Surrogate-model predictions for possibly hypothetical materials (not simulated directly)

Calculations on O migration by the vacancy mechanism in Nb4Hg2Te3O9 (P1) (charge: -2, path: the easiest) with ML-HSE06 on a learned potential's paths yield an activation energy for migration of 0.96 eV. With ML-r²SCAN, we obtain for tetragonal TiTa3Ni4 (P4/mmm, tetragonal) a bulk modulus B0 of 213 GPa. Calculations on tetragonal Sc2Co5GeP2 (P4/mbm, tetragonal) with ML-r²SCAN yield a formation energy from the elements of -0.69 eV per atom. Calculations on tetragonal AcBiOS2 (P4/nmm, tetragonal) with ML-HSE yield an estimated E_gap of 1.28 eV. With ML-r2SCAN+rVV10, we obtain for the MgF2(100) [P42/mnm]/MgGeN2(100) [Pna21] interface (remark: this method failed a lab check) a work per unit area to separate the interface into two free surfaces of 1.62 J/m2. Calculations on monoclinic TaZn2Cr3GaAu2O18 (C2/m, monoclinic) with ML-r2SCAN+U yield an electron band mass of 3.5 mₑ. Calculations on a Ru(10-10) contact to SnS2 monolayer with ML-r2SCAN+rVV10 with HSE06 band edges (remark: this method failed a lab check) yield an electron barrier height of 0.83 eV. Calculations on a Nb4N5 contact to Si(100), with segregated In with ML-r2SCAN with HSE06 band edges (remark: this method failed a lab check) yield an electron barrier height of 0.61 eV.